Ca2Pt7Ga3 (P2/m); ML-r²SCAN; magnetic moment 0.000 μ_B/atom